{"compound": "V5RuGa2", "space_group": "#115", "method": "ML-r2SCAN meta-GGA", "incompressibility [GPa]": 193}
{"compound": "ZrVFeTe6", "space_group": "P-1", "method": "ML-r2SCAN+D4", "incompressibility [GPa]": 25}
{"compound": "TlPbRhF6", "space_group": "#163", "method": "ML-r2SCAN meta-GGA", "incompressibility [GPa]": 34}
{"compound": "LiIn3Al2As4Te2", "space_group": "#115", "method": "ML-r2SCAN+rVV10", "incompressibility [GPa]": 49}